Estimated by a model fitted to DFT

ML-predicted HSE06 gives a N atom at an interstitial site beside Lu on the Hf site in monoclinic HfO2 (P21/c) a binding energy (attraction positive) for Lu_Hf(-1) + N_i(0) → Lu_Hf–N_i(-1) of 0.23 eV.
ML-predicted HSE06 gives Mo on C's site next to Pd on Si's site in 4H-SiC a binding energy for E_F pinned at mid-gap of 2.35 eV.
ML-estimated HSE06 gives substitutional Te on the O sublattice next to a Ga_i interstitial in β-Ga2O3 (C2/m) an equilibrium binding energy at the conduction band's bottom of 0.47 eV.
estimated HSE06 predicts that the Hf-on-Al substitution directly beside substitutional Mn on the Al site in θ-Al2O3 has an energy lowering upon pairing, Hf_Al(+1) + Mn_Al(0) → Hf_Al–Mn_Al(+1) of 0.18 eV.
ML-estimated HSE06 predicts that Lu on Si's site next to interstitial Li in silicon has a binding energy, neutral complex from neutral partners of 1.4 eV.
surrogate HSE06 gives Se on O's site next to interstitial Cr in monoclinic ZrO2 a binding energy with the Fermi level at mid-gap of 0.44 eV.
ML-estimated HSE06 predicts that substitutional Cu on the Ga sublattice next to a Cr_i interstitial in hexagonal GaN has a binding energy (positive if they attract) (Cu_Ga(0) + Cr_i(+2) → Cu_Ga–Cr_i(+2)) of 2.44 eV.